Rough figures, taken from calculations and perturbed at random

| Compound | Symmetry | Case | Functional | Remark | Result |
|---|---|---|---|---|---|
| orthorhombic HfO2 | Pca2_1, #29 | carbon-zirconium pair (C_O–Zr_Hf) | approximate HSE06 | the host may rearrange around C_O–Zr_Hf(+4); C_O–Zr_Hf(+4) may not be converged | (3+/4+) CTL above the VBM 2.72 eV |
| zinc-blende SiGe | F-43m | B on Ge's site next to a vacancy of Ge, an ordered alloy | approximate HSE06 | B_Ge–v_Ge(+1) can rearrange into a lower defect; B_Ge–v_Ge(0) can rearrange into a lower defect; at or just beyond a band edge in HSE06 | (0/1+) CTL above the VBM -0.05 eV |
| low quartz (SiO2) | - | boron-copper pair (B_Si–Cu_i) | approximate HSE06 | - | (0/1+) CTL above the VBM 2.44 eV |
| ZB InP | - | selenium-silicon pair (Se_P–Si_In) | approximate HSE06 | at or just beyond a band edge in HSE06 | (0/2+) CTL above the VBM 1.61 eV |
| β-Si3N4 | - | germanium-oxygen pair (Ge_Si–O_i) | approximate HSE06 | the host may rearrange around Ge_Si–O_i(-2) | (2-/0) CTL above the VBM 2.25 eV |
| m-ZrO2 | - | lanthanum-tantalum pair (La_Zr–Ta_Zr) | approximate HSE06 | - | (1-/0) CTL above the VBM 5.2 eV |
| 4H-SiC | P63mc | B on Si's site next to Sc on Si's site | approximate HSE06 | - | (2-/1-) CTL above the VBM 1.54 eV |